Estimates, from a fitted model

# ML-estimated band gap [eV]; ML-estimated formation enthalpy [eV per atom]
YLaSe₂O is 2.15 -2.83
Na₃As₂RuW₄O₁₈ is 2.00 -1.97
SnH5CCl1.3Br1.7N2 is 2.91 -0.44
CdGeN₂ is 2.24 -0.13
EuScAgS₃ is 1.78 -1.79
Ce0.91Sm0.09O1.925 is 3.18 -3.81
CuGaS₁.₀₂Se₀.₉₈ is 2.11 -0.66
MnGa₂PbS₅ is 2.37 -0.83